Neural-network predictions for real and hypothetical materials:

## amorphous niobium scandium silicon oxynitride (Sc/(Nb+Sc+Si) = 0.33, Si/(Nb+Sc+Si) = 0.13, N/(N+O) = 0.23)
ML-r2SCAN+rVV10 results
remark: a learned potential made the glass
formation energy: -2.77 eV/atom

## amorphous Si0.58In0.3S0.12
ML-r2SCAN+rVV10 results
remark: a learned potential made the glass
formation energy: -0.05 eV/atom

## amorphous silicon calcium oxynitride (Ca/(Si+Ca) = 0.24, N/(N+O) = 0.1)
ML-r2SCAN+rVV10 results
remark: a learned potential made the glass
formation energy: -2.86 eV/atom

## amorphous Cu77P19B4
ML-DFT (r2SCAN) results
remark: a learned potential made the glass
formation energy: 0.03 eV/atom

## amorphous Ti0.59S0.21Te0.2
ML-r2SCAN+rVV10 results
remark: a learned potential made the glass
formation energy: -0.85 eV/atom

## amorphous B70Ba15Zr15 oxide
ML-r2SCAN+rVV10 results
remark: a learned potential made the glass
formation energy: -2.88 eV/atom

## amorphous Si0.63Ti0.33Sn0.04O2
ML-r2SCAN+rVV10 results
remark: a learned potential made the glass
formation energy: -3.00 eV/atom

## amorphous silicon-nitrogen-hydrogen (34 at.% Si, 62 at.% N and 4 at.% H, 2.629 g/cm3)
ML-r2SCAN+rVV10 results
remark: a learned potential made the glass
formation energy: -0.96 eV/atom

## amorphous Sn0.42In0.32Ga0.26Ox
ML-r2SCAN+rVV10 results
remark: a learned potential made the glass
formation energy: -1.82 eV/atom

## amorphous Ge0.76La0.13Si0.11O1.94
ML-r2SCAN+rVV10 results
remark: a learned potential made the glass
formation energy: -2.10 eV/atom

## amorphous W71Al29 oxynitride with 17% N
ML-r2SCAN+rVV10 results
remark: a learned potential made the glass
formation energy: -2.19 eV/atom

## amorphous silicon aluminum oxynitride (Al/(Si+Al) = 0.25, N/(N+O) = 0.15)
ML-r2SCAN+rVV10 results
remark: a learned potential made the glass
formation energy: -2.66 eV/atom

## amorphous Ga18Ge10Se56S16
ML-r2SCAN+rVV10 results
remark: a learned potential made the glass
formation energy: -0.31 eV/atom

## amorphous Nb0.72In0.21Ga0.07O2.22
ML-r2SCAN+rVV10 results
remark: a learned potential made the glass
formation energy: -2.64 eV/atom

## amorphous Hf0.43Si0.34Al0.23O1.89
ML-r2SCAN+rVV10 results
remark: a learned potential made the glass
formation energy: -3.32 eV/atom

## amorphous Ta0.58Al0.34Nb0.08O2.16
ML-r2SCAN+rVV10 results
remark: a learned potential made the glass
formation energy: -3.06 eV/atom

## amorphous Y0.48Hf0.41Si0.11O1.76
ML-r2SCAN+rVV10 results
remark: a learned potential made the glass
formation energy: -3.72 eV/atom

## amorphous Ga0.51Te0.32Ta0.17
ML-r2SCAN+rVV10 results
remark: a learned potential made the glass
formation energy: -0.11 eV/atom

## amorphous Hf0.63Ta0.37O2.19
ML-r2SCAN+rVV10 results
remark: a learned potential made the glass
formation energy: -3.46 eV/atom

## amorphous Al74Ge12Hf7Y7 oxide
ML-r2SCAN+rVV10 results
remark: a learned potential made the glass
formation energy: -3.10 eV/atom

## amorphous Au0.54Zr0.3P0.1Si0.06
ML-DFT (r2SCAN) results
remark: a learned potential made the glass
formation energy: -0.54 eV/atom

## amorphous aluminum oxynitride (N/(N+O) = 0.22)
ML-r2SCAN+rVV10 results
remark: a learned potential made the glass
formation energy: -2.76 eV/atom

## amorphous As0.35Se0.31Ta0.24Ge0.1
ML-r2SCAN+rVV10 results
remark: a learned potential made the glass
formation energy: -0.39 eV/atom

## amorphous Si0.62Ba0.21B0.17O1.7
ML-r2SCAN+rVV10 results
remark: a learned potential made the glass
formation energy: -3.00 eV/atom

## amorphous As41Sb25S34
ML-r2SCAN+rVV10 results
remark: a learned potential made the glass
formation energy: -0.02 eV/atom

## amorphous Si48Ge31Y21 oxynitride with 15% N
ML-r2SCAN+rVV10 results
remark: a learned potential made the glass
formation energy: -2.48 eV/atom

## amorphous P0.62Ge0.2C0.18 (1.852 g/cm3)
ML-r2SCAN+rVV10 results
remark: a learned potential made the glass
formation energy: 0.29 eV/atom

## amorphous carbon-hydrogen (71 at.% C and 29 at.% H, 2.854 g/cm3)
ML-r2SCAN+rVV10 results
remark: a learned potential made the glass
formation energy: 0.39 eV/atom

## amorphous Se0.61Sn0.2Sb0.19
ML-r2SCAN+rVV10 results
remark: a learned potential made the glass
formation energy: -0.25 eV/atom

## amorphous In0.37Sn0.22Te0.22Zn0.19
ML-r2SCAN+rVV10 results
remark: a learned potential made the glass
formation energy: -0.06 eV/atom

## amorphous Te0.77Ge0.18S0.05
ML-r2SCAN+rVV10 results
remark: a learned potential made the glass
formation energy: 0.06 eV/atom

## amorphous Ti0.68W0.18Zr0.14O2.18
ML-r2SCAN+rVV10 results
remark: a learned potential made the glass
formation energy: -3.11 eV/atom